Machine-learning estimates, not calculations

Q: What does ML-predicted HSE06 give for Be in place of one Al atom paired with interstitial Cl in α-Al2O3 (remark: shallow levels aren't counted)?
A: The transition level above valence band (+1/0) is 1.22 eV.

Q: What does ML-estimated HSE06 give for the 1NN complex of an interstitial N atom with Ga occupying one Zr site in monoclinic ZrO2 (P21/c) (remark: shallow levels aren't counted)?
A: The transition level above valence band (-2/-3) is 3.87 eV.

Task: estimate the ML-predicted HSE06 result for an extra, interstitial chromium atom beside tantalum substituting for molybdenum in molybdenite (MoS2) (P63/mmc) (remark: shallow levels aren't counted).
Answer: +1/0 level, VBM-referenced 1.19 eV

Task: estimate the ML-predicted HSE06 result for the nearest-neighbour pair of Ni at an interstitial site and the O interstitial in m-HfO2 (remark: shallow levels aren't counted).
Answer: transition level above valence band (+2/+1) 1.81 eV